Machine-learning estimates, not calculations

estimated r2SCAN+rVV10 gives P-3m1 HfTe₂(0001)/Pnnm CrB₄(001) an interfacial work of separation of 0.95 J m⁻².
estimated r2SCAN+rVV10 predicts that Cmcm ZrGe₂(010)/Pm-3n V₃Si(100) has an interfacial work of separation of 3.37 J m⁻².